Estimated by a model fitted to DFT

When the tetragonal Hf₂Si(101)/hexagonal MgB₂(0001) interface is calculated with ML-estimated r2SCAN+rVV10, the ideal work of separation is 4.91 J/m^2.
We ran ML-estimated r2SCAN+rVV10 on the orthorhombic Y₄C₅(010)/rhombohedral Ni₃C(101̄4) interface and found that its ideal work of separation is 3.56 J/m^2.
When Pm-3m TiTc(110) on Pnma Ca2Si(011) is calculated with ML-estimated r2SCAN+rVV10 (remark: this method failed a lab check: work of separation), the ideal work of separation is 2.12 J/m^2.
When the tetragonal PdHg(110)/tetragonal NbPd₃(112) interface is calculated with ML-estimated r2SCAN+rVV10, the ideal work of separation is 2.91 J/m^2.